Predictions of a model fitted to DFT for real and hypothetical materials

When BeZn2Si2Ag6GeTe12 (P-1) is calculated with ML-r²SCAN+rVV10 and r²SCAN, the elastic constant C33 is 62 GPa. When InZn4Au3Sr2 (P-4m2) is calculated with ML-DFT (r2SCAN), the 400–700 nm absorption cross section per volume of a sphere in water in the small-particle limit is 23.1 μm²/μm³.